These calculated values have been blurred a little, so none is exact

We ran approximate HSE06 on a nearest-neighbor pair of a V_O vacancy and substitutional Al on the Hf sublattice in HfO2 [Pca21] and found that its binding energy evaluated at mid-gap is 1.08 eV.